Compound & Space group & Case & Theory & Workfunction [eV] \\
\hline
FrSn3Os4 & P4/mmm & (3 1 2) surface plane & ML-r2SCAN & 3.31 \\